Estimated by a model fitted to DFT

[ML-r2SCAN+rVV10] PdCoO2 (01-15) grown on BaMoO3 (110): work of separation = 1.53 J/m²